Estimated by a model fitted to DFT

ML-r2SCAN run on monoclinic hafnium oxide, diffusion of Hf-site As via Hf vacancies, q=-3 finished: migration barrier = 3.8 eV